Ni<sub>3</sub>Ge(100)/CaCd<sub>2</sub>Sb<sub>2</sub>(0001) Schottky contact; ML-r2SCAN+rVV10 with HSE06 band edges (remark: this method failed a lab check); electron barrier: 0.25 eV